Mn₄Rh₁₅Sb (P4/mmm), (001)-oriented surface | ML-DFT-r2SCAN | adsorption energy of CO by r2SCAN: -2.10 eV
GeIrTe (P2₁3), (100)-oriented surface | ML-RPBE | adsorption energy of OOH by RPBE: 3.77 eV
Fe3Co3Ge8 (P2/c), (010) surface | ML-RPBE | adsorption energy of H by RPBE: -0.16 eV
LiBiS₂ (Cmc2₁), (061)-oriented surface | an ML model of the study of adsorption in HSE06 (starting from r²SCAN's structures) | adsorption energy of H by HSE06: 0.63 eV
Ti2ReSi6 (P6222), (0001) surface | ML-RPBE | adsorption energy of H by RPBE: -0.14 eV
V₅S₆ (Cmmm), (010)-oriented surface | ML-RPBE | adsorption energy of O by RPBE: 0.00 eV
ordered Sr₀.₅Ca₁.₅Ge₀.₅Si₀.₅ (Pmn2₁), (120)-oriented surface | an ML model of the study of adsorption in HSE06 (starting from r²SCAN's structures) | adsorption energy of H by HSE06: -0.57 eV
ScRuPdAl (P4mm), (001) surface | ML-RPBE | adsorption energy of H by RPBE: -0.42 eV
Zn₃In₄Te₉ (C2), (201̄)-oriented surface | an ML model of the study of adsorption in HSE06+D4 (starting from r²SCAN's structures) | adsorption energy of H by HSE06+D4: 0.59 eV
Ti₆Zn₇Al₁₃ (Cmmm), (010)-oriented surface | ML-RPBE | adsorption energy of Cl by RPBE: -1.36 eV
Sc₃TlO₆ (Pcca), (111)-oriented surface | ML-BEEF-vdW, on RPBE's structures | adsorption energy of CO by BEEF-vdW: -0.73 eV
MnFeSi (Fmmm), (131)-oriented surface | ML-RPBE | adsorption energy of N by RPBE: -0.57 eV